Calculated results with some random noise added

Calculations on Ti(i) diffusion in hexagonal WS2 (P63/mmc) (bulk 2H, charge state +1, unpaired electrons: 3) with approximate HSE06 yield a barrier to migration along the (0 0 1) plane of 0.93 eV.
Calculations on F(i) diffusion in monoclinic Al2O3 (C2/m) (θ-phase, charge state -1) with approximate r2SCAN yield a migration energy barrier along the [0 1 0] direction of 0.75 eV.
Calculations on Si(i) diffusion in tetragonal TiO2 (I41/amd) (anatase, charge state +4) with approximate HSE06 yield a migration barrier for 3D diffusion of 1.5 eV.
Calculations on B migration by the vacancy mechanism in InP (F-43m) (zinc-blende, on In's site, paired with a vacancy of In, charge -3) with approximate HSE06 yield a migration barrier for 3D diffusion of 2.75 eV.
Calculations on Ar(i) diffusion in orthorhombic Si2N2O (Cmc21) (orthorhombic, charge state 0) with approximate HSE06 yield a migration energy barrier along the [0 0 1] direction of 1.26 eV.
Calculations on B migration by the vacancy mechanism in NiSi2 (Fm-3m) (fluorite-type, on Si's site, paired with a vacancy of Si) with approximate r2SCAN yield a migration barrier for 3D diffusion of 1.73 eV.
Calculations on N migration by the interstitial mechanism in Y3Al5O12 (Ia-3d) (garnet, charge +3) with approximate r2SCAN yield a migration barrier for 3D diffusion of 1.36 eV.
With approximate r2SCAN, we obtain for F(i) diffusion in hexagonal SiC (P63mc) (4H, charge state -1) a barrier to migration along the (0 0 1) plane of 2.56 eV.